Machine-learning estimates, not calculations

| formula | theory | remark | work of separation [J/m²] |
|---|---|---|---|
| Zn (101̄0) on a Sr₂TiO₄ (001) substrate | ML-predicted r²SCAN+rVV10 | this method failed a lab check: work of separation | 0.77 |
| Pnnm RuAs2(101) on R-3m KLaS2(10-14) | ML-predicted r²SCAN+rVV10 | - | 0.82 |
| Bi (011̄2) on a Ca₂Ge (100) substrate | ML-predicted r²SCAN+rVV10 | this method failed a lab check: work of separation | 1.04 |
| VH₂ (111) on a Ta₂C (0001) substrate | ML-predicted r²SCAN+rVV10 | - | 5.02 |